P21 Te2O5(10-1) on P63/mmc MoTe2(0001) by ML-r2SCAN+rVV10 with HSE06 band edges → valence-band offset (Te2O5 minus MoTe2) -2.57 eV
AgSbSe2 in I-42d, no. 122, migration of the Ag vacancy, ion charge: 1, path: the easiest by ML-r2SCAN on a learned potential's paths → migration energy barrier 0.27 eV
CaBi2 on ZnO(0001) by ML-DFT-r2SCAN → specific interfacial energy -1.49 J m-2
β-Al1.25Ga0.75O3/β-Al0.75Ga1.25O3 on β-Al0.25Ga1.75O3(−201) by an ML model of a dielectric-dependent hybrid + SOC (remark: this method failed a lab check) → conduction-band offset (β-Al0.75Ga1.25O3 minus β-Al1.25Ga0.75O3) -0.46 eV